Machine-learning estimates, not calculations

ML-estimated HSE06 gives the Ti_Al-C_i complex in α-Al2O3 a neutral complex dissociation energy of 1.19 eV.
estimated HSE06 gives the Zr_Ga-Ni_i complex in zinc-blende GaAs a binding energy (attraction positive) for Zr_Ga(+1) + Ni_i(0) → Zr_Ga–Ni_i(+1) of 0.14 eV.
ML-predicted HSE06 hybrid DFT gives a vanadium interstitial complexed with a lithium-on-silicon substitution in disilicon dinitride oxide (space group Cmc2$_1$) a binding energy (positive if they attract) (Li_Si(-2) + vanadium_i(+1) → Li_Si–vanadium_i(-1)) of 3.64 eV.
estimated HSE06 predicts that Nb on Ga's site next to Sn on Zn's site in InGaZnO4 (space group P2/m) (an ordered alloy) has an energy gain upon Nb_Ga(+2) + Sn_Zn(+1) → Nb_Ga–Sn_Zn(+3) of -0.63 eV.
estimated HSE06 gives interstitial H next to Ca occupying one Si site in β-Si3N4 (space group P63/m) a binding energy of the pair in charge state +1 of 1.26 eV.
ML-predicted HSE06 predicts that interstitial Li next to an extra, interstitial Mn atom in bulk 2H-WSe2 has an association energy for Li_i(+1) + Mn_i(0) + e⁻ → Li_i–Mn_i(0) of 0.25 eV.
surrogate HSE06 predicts that the first-neighbour pair formed by As on the C sublattice and S on the C sublattice in 4H-SiC has a binding energy at E_F = the valence band's top of -0.89 eV.
ML-HSE06 predicts that S on the O sublattice next to one Lu atom in place of a host Ga atom in beta-Ga2O3 has a charge-neutral pair binding energy of -0.38 eV.
surrogate HSE06 predicts that a Si_Hf substitution next to Te substituting for O in monoclinic HfO2 (space group P21/c) has a binding energy (positive if they attract) (Si_Hf(0) + Te_O(0) → Si_Hf–Te_O(0)) of 2.26 eV.
ML-HSE06 predicts that one Na atom in place of a host Ge atom immediately neighbouring In at a site normally held by Ge in rutile GeO2 (space group P42/mnm) has an energy lowering upon pairing, In_Ge(-1) + Na_Ge(+1) → In_Ge–Na_Ge(0) of 0.81 eV.
estimated HSE06 predicts that P on Hf's site next to W on Hf's site in HfZrO4 (space group Pc) (an ordered alloy) has a binding energy (positive if they attract) (P_Hf(-1) + W_Hf(0) → P_Hf–W_Hf(-1)) of 0.22 eV.
ML-predicted HSE06 predicts that a niobium atom occupying a zirconium site paired with niobium replacing a zirconium atom in monoclinic ZrO2 has a reaction energy gain for Nb_Zr(0) + Nb_Zr(+1) → Nb_Zr–Nb_Zr(+1) of 0.11 eV.
ML-estimated HSE06 predicts that substitutional Sr on the La site in the first coordination shell of the Cl-on-O substitution in rhombohedral LaAlO3 has a complex binding energy, Cl_O(+1) + Sr_La(0) → Cl_O–Sr_La(+1) of 0.32 eV.
ML-estimated HSE06 predicts that Cd at a site normally held by Si with N occupying one O site as its nearest neighbour in alpha-quartz SiO2 has a binding energy when E_F lies at the valence band's top of 3.82 eV.
ML-predicted HSE06 predicts that a Co atom at an interstitial site next to a Ni interstitial in Si-I has a complex binding energy, Co_i(+1) + Ni_i(0) → Co_i–Ni_i(+1) of 0.11 eV.
ML-HSE06 predicts that a complex of a carbon atom occupying an antimony site and a Te_Sb substitution in zinc-blende GaSb has a binding energy (positive if they attract) (Fermi level at the valence band's top) of 0.25 eV.
estimated HSE06 gives scandium replacing a tungsten atom next to tin at a tungsten site in 2H-WS2 (space group P63/mmc) a charge-conserving binding energy for Sc_W(-2) + Sn_W(-2) → Sc_W–Sn_W(-4) of -1.69 eV.
ML-predicted HSE06 gives In on Zn's site next to Si on Zn's site in cubic ZnTe a pair binding energy at total charge -1 of 0.74 eV.
surrogate HSE06 gives Hf on Ga's site next to S on N's site in wurtzite GaN a neutral complex dissociation energy of -0.75 eV.
surrogate HSE06 predicts that a Cl_i interstitial paired with a H interstitial in wurtzite BeO has a fixed-charge binding energy for Cl_i(-3) + H_i(-1) → Cl_i–H_i(-4) of -0.29 eV.
ML-HSE06 predicts that a Cr interstitial beside a N_As substitution in c-BAs has a fixed-charge binding energy for N_As(0) + Cr_i(+1) → N_As–Cr_i(+1) of 0.61 eV.
surrogate HSE06 predicts that Na replacing an In atom paired with Zn in place of one In atom in bixbyite In2O3 (space group Ia-3) has a charge-neutral pair binding energy of 1.36 eV.
estimated HSE06 gives one H atom in an interstitial position paired with substitutional I on the N site at nearest-neighbour distance in bulk hexagonal BN a binding energy (positive if they attract) (I_N(+2) + H_i(-1) → I_N–H_i(+1)) of 3.78 eV.
ML-HSE06 predicts that the Fe_Ge-O_Ge complex in diamond-cubic Ge (space group Fd-3m) has a binding energy (positive if they attract) (Fermi level at the conduction band's bottom) of 1.04 eV.
ML-predicted HSE06 predicts that Ge substituting for Sn adjacent to substitutional Ag on the Sn site in rutile SnO2 has a pair binding energy (Ag_Sn(-3) + Ge_Sn(0) → Ag_Sn–Ge_Sn(-3)) of 0.15 eV.
estimated HSE06 predicts that the Se_S-N_i complex in zinc-blende ZnS has an energy gain upon Se_S(0) + N_i(+1) → Se_S–N_i(+1) of 0.18 eV.
estimated HSE06 gives Se at a site normally held by O next to interstitial C in hafnon, HfSiO4 a binding energy of the complex formed via Se_O(0) + C_i(-3) → Se_O–C_i(-3) of 0.89 eV.
ML-estimated HSE06 gives a single W atom replacing In with an extra O atom between lattice sites as its nearest neighbour in zinc-blende InP an equilibrium binding energy at the valence band's top of 0.19 eV.
ML-estimated HSE06 predicts that the Ti-on-O substitution paired with substitutional Sc on the Ti site at nearest-neighbour distance in anatase TiO2 has a pair binding energy (Sc_Ti(-1) + Ti_O(+4) → Sc_Ti–Ti_O(+3)) of 0.75 eV.
ML-estimated HSE06 gives a sulfur atom occupying an oxygen site next to a copper interstitial in A-La2O3 an association energy for S_O(0) + Cu_i(-1) → S_O–Cu_i(-1) of 0.74 eV.
ML-estimated HSE06 predicts that the As_Ge-C_Si complex in zinc-blende SiGe (an ordered alloy) has a complex binding energy for total charge -1 of 0.19 eV.
ML-HSE06 predicts that the Ta-on-Ga substitution next to an interstitial Cu atom in CuAu-I ordered InGaAs2 (an ordered alloy) has a binding energy of the complex formed via Ta_Ga(+2) + Cu_i(+1) → Ta_Ga–Cu_i(+3) of -0.43 eV.